# A fitted model's guesses for known or invented materials (not simulated directly)

Formula, Functional, Remark, Formation energy [eV/atom]
"a-Ti–Nb–O (20.5 at.% Ti, 11 at.% Nb and 68.5 at.% O)", ML-r2SCAN+rVV10, a learned potential made the glass, -3.1